Approximate values: calculated results with some random noise added.

The approximate HSE06 binding energy (positive if they attract) (between neutral defects) for the boron–oxygen complex (BC–OC) in 3C-SiC (F-43m) is 2.47 eV.
The approximate HSE06 functional places the binding energy (positive if they attract) (W_Mo(0) + v_S(-1) → W_Mo–v_S(-1)) for W on Mo's site next to a vacancy of S in 2H-MoS2 (P63/mmc) at about 0.0 eV.
In the approximate PBE0 description of the fluorine–sulfur complex (FO–SO) in monoclinic HfO2 (P21/c) (remark: a level of F_O–S_O may be missing), the binding energy (positive if they attract) (F_O(+1) + S_O(0) → F_O–S_O(+1)) is 0.5 eV.
Next is the 2D heterostructure In2Se3-oct/gallium telluride (remark: this method failed a lab check: barrier for holes), where approximate r2SCAN+rVV10 with HSE06 band edges puts the hole barrier from the lower sheet into the upper at 1.2 eV.
Modelling silver-vacancy-assisted migration of silver-site gallium in fcc Ag (Fm-3m) with approximate r²SCAN, one finds that the vacancy formation energy is 1.4 eV.
The approximate r2SCAN+rVV10 with HSE06 band edges prediction for the electron barrier from the lower sheet into the upper of the 2D heterostructure hafnium triselenide/tin disulfide is 0.3 eV.
If approximate HSE06 is used for Ge on In's site next to Mo on In's site in bixbyite In2O3 (Ia-3), the resulting binding energy (positive if they attract) (between neutral defects) is -0.39 eV.
When the carbon–carbon complex (CO–CO) in baddeleyite (ZrO2) (remark: a level of C_O–C_O may be missing) is treated with approximate HSE06, the binding energy (positive if they attract) (between neutral defects) is 4.77 eV.
Approximate r²SCAN | the amorphous alumina/crystalline MoNbN2 interface (remark: a learned potential made the glass) | unrelaxed work of separation | about 2.15 J/m²
As for the Bi-for-As or Bi-for-P substitution at the heterointerface of In0.5Al0.5As on (001)-oriented InP (areal density 1.43 × 10¹⁴ cm⁻²), the segregation energy (from the interior of In0.5Al0.5As) with approximate HSE06 comes out at -0.12 eV.
For reference, the approximate HSE06 segregation energy (from the interior of Si) for Mg in place of Ge or Si at the interface of Si0.75Ge0.25 on Si(001) (1.69×10¹⁴ per cm²) (remark: the alloy is an ordered stand-in) is -0.3 eV.
With exchange and correlation described by approximate r²SCAN, the binding energy (positive if they attract) (Mg_Al(-1) + Mg_Al(-1) → Mg_Al–Mg_Al(-2)) for Mg on Al's site next to Mg on Al's site in theta-Al2O3 (C2/m) is -0.93 eV.
What does approximate HSE06 give for the metastable transition level below conduction band (+4/+3) of C on O's site next to La on Zr's site in HfZrO4 (Pc, an ordered alloy) (remark: the host may rearrange around C_O–La_Zr(+3))? about 4.08 eV.
